# Neural-network predictions

When Ti_{Al} in α-strontium aluminate is calculated with ML-r²SCAN with HSE06 band edges (remark: further charges may be stable), the transition level above valence band (+1/0) is 4.92 eV. When Ba0.56Zr0.44O1.44 glass is calculated with ML-r²SCAN+rVV10 (remark: a learned potential made the glass), the formation energy is -3.39 eV/atom. We ran ML-r²SCAN+rVV10 with HSE06 band edges on the ScAl3N4(010) [wurtzite (11-20)]/TlCl(100) interface and found that its valence offset (film less substrate) is -0.27 eV. When largely disordered LaRu on amorphous Al2O3 is calculated with ML-r2SCAN meta-GGA (remark: a learned potential made the glass; this method failed a lab check), the effective work function is 3.19 eV. We ran ML-RPBE on a (210) slab of orthorhombic Zn2IrY (Pnma) and found that its adsorption energy of H by RPBE is -0.48 eV. We ran ML-r²SCAN+D3 on Se0.42Ge0.31As0.21Ga0.06 glass (remark: a learned potential made the glass) and found that its predicted gap without tail states is 1.44 eV. When silicon yttrium aluminum oxynitride glass (Si0.71Y0.15Al0.14O0.928N0.618) is calculated with ML-HSE06 hybrid DFT (remark: a learned potential made the glass), the predicted gap with tail states is 4.47 eV. When the (01-12) surface of Pd4Ge (R-3m) is calculated with ML-r2SCAN meta-GGA, the surface energy is 1.40 J/m2.